Neural-network predictions for possibly hypothetical materials:

Within ML-r2SCAN on a learned potential's paths, interstitial Fe diffusion in Fe₃PS₄ (Pmn2₁) (ion charge: 1, path: the easiest) is found to have a migration energy ΔEm of 0.79 eV.
Within ML-DFT-PBEsol, Cu4BiSb3 (Pmmm) is found to have a bulk modulus B of 89 GPa.
Be16Ag16Sn8S35O5 (C2/c) was studied in ML-r2SCAN, without spin-orbit coupling, over all directions, where its conduction-band effective mass equals 0.35 m0.
The (111) surface of LiBiO2 (Fdd2) was studied in ML-r2SCAN+rVV10, where its surface energy per unit area equals 0.49 J/m2.
Within ML-DFT (r2SCAN), a Lu₂O₂S(011̄1) slab (P3̄m1) is found to have an ionisation energy of 5.44 eV.
Pb(111)/Mo-terminated MoB₂(0001) was studied in ML-r2SCAN+rVV10 (remark: this method failed a lab check), where its work of interfacial separation per unit area equals 2.66 J/m2.
Within an ML model of a learned potential, Si–Sb–Se glass (5 at.% Si, 15 at.% Sb and 80 at.% Se) is found to have a ρ of 4.45 g/cm^3.
Within ML-DFT (r2SCAN), a Zr₆RuSn₂(112̄0) slab (P6̄2m) is found to have a work function of 3.75 eV.